Machine-learning estimates, not calculations

We ran ML-r²SCAN+rVV10 on Mo₃Si(110) on top of Pt₂Te₃(0001) and found that its work of separation is 2.34 J/m². We ran ML-r²SCAN+rVV10 on TbHg(110) on top of TiSi(001) and found that its work of separation is 2.3 J/m². We ran ML-r²SCAN+rVV10 on LaRh₂(110) on top of KH(100) (remark: this method failed a lab check: work of separation) and found that its work of separation is 1.31 J/m². When Mo(110) on V2O5(001) (shcherbinaite structure) is calculated with ML-r²SCAN+rVV10 (remark: this method failed a lab check: a work of adhesion's change between two substrates), the work of separation is 2.48 J/m². When Ag(111) on BeO(10−10) (wurtzite structure) is calculated with ML-r²SCAN+rVV10 (remark: this method failed a lab check: a work of adhesion's change between two substrates), the work of separation is 0.56 J/m². When Pd₂B(101) on top of TaP(101) is calculated with ML-r²SCAN+rVV10, the work of separation is 2.87 J/m². We ran ML-r²SCAN+rVV10 on ErSb(100) on top of ZrS₂(0001) (remark: this method failed a lab check: work of separation) and found that its work of separation is 0.6 J/m². We ran ML-r²SCAN+rVV10 on Be(0001) on CaF₂(111) (fluorite structure) (remark: this method failed a lab check: a work of adhesion's change between two substrates) and found that its work of separation is 0.43 J/m². When V₅Si₃(100) on top of Nb₅Se₄(100) is calculated with ML-r²SCAN+rVV10, the work of separation is 1.86 J/m². When ScSi(010) on top of Hf₃Ge₂(110) is calculated with ML-r²SCAN+rVV10, the work of separation is 2.75 J/m². We ran ML-r²SCAN+rVV10 on Pd₄Se(001) on top of Sb(0001) and found that its work of separation is 2.23 J/m². When V₂C(110) on top of K₂S₃(010) is calculated with ML-r²SCAN+rVV10 (remark: this method failed a lab check: work of separation), the work of separation is 3.54 J/m². When Ba₂Nb₅O₉(001) on top of cubic C(100) is calculated with ML-r²SCAN+rVV10 (remark: this method failed a lab check: work of separation), the work of separation is 3.25 J/m². We ran ML-r²SCAN+rVV10 on NiSb(101̄0) on top of AgGaS₂(110) (remark: this method failed a lab check: work of separation) and found that its work of separation is 0.84 J/m². We ran ML-r²SCAN+rVV10 on Gd₃NbO₇(100) on top of YF₃(010) and found that its work of separation is 1.38 J/m². We ran ML-r²SCAN+rVV10 on PrB₆(111) on top of MoN(112̄0) and found that its work of separation is 2.77 J/m². We ran ML-r²SCAN+rVV10 on K(111) on top of Ca(111) and found that its work of separation is 0.47 J/m². When Sr(111) on Si-ended Mo₅Si₃(110) (W5Si3 structure) is calculated with ML-r²SCAN+rVV10 (remark: this method has passed no lab check, and failed one on pairs that react), the work of separation is 1.81 J/m². We ran ML-r²SCAN+rVV10 on TiAlN₂(001) [rock salt (100)] on top of Zr₂InN(0001) and found that its work of separation is 3.18 J/m². We ran ML-r²SCAN+rVV10 on TiRe(100) on top of Cu₂GeSe₃(010) (remark: this method failed a lab check: work of separation) and found that its work of separation is 3.27 J/m². When Te₂O₅(001) on top of LiO(0001) is calculated with ML-r²SCAN+rVV10, the work of separation is 0.81 J/m². We ran ML-r²SCAN+rVV10 on LiGa(100) on top of Cd(101̄1) and found that its work of separation is 1.42 J/m². When HfSi(110) on top of SrO₂(001) is calculated with ML-r²SCAN+rVV10 (remark: this method failed a lab check: work of separation), the work of separation is 3.25 J/m². When Pm-3m AuZn(100) on P-62m TaN(11-20) is calculated with ML-r²SCAN+rVV10, the work of separation is 2.03 J/m². We ran ML-r²SCAN+rVV10 on Sr₂Ru₃O₁₀(101̄) on top of W₂B(001) and found that its work of separation is 5.79 J/m². We ran ML-r²SCAN+rVV10 on Fm-3m NiSi2(110) on R-3m CdCl2(0001) (remark: this method failed a lab check: work of separation) and found that its work of separation is 0.24 J/m². We ran ML-r²SCAN+rVV10 on Ag₂F(101̄0) on top of NiAs(101̄1) and found that its work of separation is 1.66 J/m². When V₃Si(100) on top of CsAuCl₃(001) is calculated with ML-r²SCAN+rVV10 (remark: this method failed a lab check: work of separation), the work of separation is 0.9 J/m². When CaTiO₃(010) on top of CdP₂(110) is calculated with ML-r²SCAN+rVV10, the work of separation is 0.69 J/m². When P42/mnm RuO2(110) on Cmmm Nb5B6(010) is calculated with ML-r²SCAN+rVV10, the work of separation is 5.34 J/m². When Ti₅Al₂C₃(0001) on top of HfIr₃(110) is calculated with ML-r²SCAN+rVV10, the work of separation is 5.98 J/m². We ran ML-r²SCAN+rVV10 on Ca(100) on top of PaIr₃(110) and found that its work of separation is 3.5 J/m².